{"formula": "orthorhombic Y2SeO6", "sg": "P212121", "case": "at T = 300 K", "xc": "ML-DFT (r2SCAN)", "isotope-pure lattice thermal conductivity (LTC) [W m-1 K-1]": 4.3}
{"formula": "tetragonal ZnZr3As", "sg": "I4/mcm", "xc": "ML-DFT (r2SCAN)", "incompressibility [GPa]": 122}
{"formula": "Ca5Be3N8", "sg": "R-3m", "case": "(01-12) surface", "xc": "ML-RPBE", "energy of nitrogen adsorption with the revised Perdew–Burke–Ernzerhof (RPBE) functional [eV]": 0.65}
{"formula": "monoclinic NbNaKO3", "sg": "C2/c", "xc": "ML-r2SCAN+U", "hole eff. mass [m0]": 2.30}
{"formula": "tetragonal Mg2SiO4", "sg": "I-42d", "case": "Mn at the Mg position", "xc": "ML-DD-RSH-CAM", "remark": "further charges may be stable", "(0/-1) level relative to the valence band maximum [eV]": 7.77}
{"formula": "InAlP2(001) contacted by ScIr2", "xc": "ML-r2SCAN with HSE06 band edges", "remark": "this method failed a lab check", "electron barrier height [eV]": 0.84}
{"formula": "rhombohedral Ba4TeS3", "sg": "R3m", "xc": "ML-GW (G0W0 from HSE06)", "predicted bandgap [eV]": 3.33}
{"formula": "trigonal Nb3Ge5", "sg": "P31", "case": "(2-1-11) surface plane", "xc": "ML-RPBE", "energy of nitrogen adsorption with the revised Perdew–Burke–Ernzerhof (RPBE) functional [eV]": -0.45}
{"formula": "orthorhombic GaLi5Ge2", "sg": "Ibam", "xc": "ML-DFT (r2SCAN)", "shear modulus G [GPa]": 33.2}
{"formula": "glassy Ga16S41Te43", "xc": "ML-r2SCAN with HSE06's shift", "remark": "a learned potential made the glass; this method failed a lab check", "predicted Tauc bandgap E_g [eV]": 0.68}
{"formula": "monoclinic InGa2As3", "sg": "C2", "xc": "ML-HSEsol", "remark": "without LO-TO splitting", "highest Γ-point phonon frequency [cm-1]": 266}
{"formula": "Ca2OClF", "sg": "C2", "case": "at 300 K", "xc": "ML-DFT (r2SCAN)", "isotope-pure lattice thermal conductivity (LTC) [W m-1 K-1]": 3.5}
{"formula": "junction between GaAs and Si, pseudomorphic on AlAs(001)", "xc": "ML-HSE06+SOC", "remark": "this method failed a lab check", "E_v(GaAs) - E_v(Si) [eV]": 0.09}
{"formula": "Si(110) contacted by Ta5As4, with interfacial Pt", "xc": "ML-r2SCAN with HSE06 band edges", "remark": "this method failed a lab check", "electron barrier height [eV]": 0.63}
{"formula": "CeTaO4", "sg": "C2/c", "case": "(310) surface, from the bulk band edges", "xc": "ML-hybrid DFT (HSE06)", "ionisation energy [eV]": 5.62}
{"formula": "RbI", "sg": "Pm-3m", "case": "(110) surface", "xc": "ML-r2SCAN+rVV10", "ionisation energy [eV]": 5.36}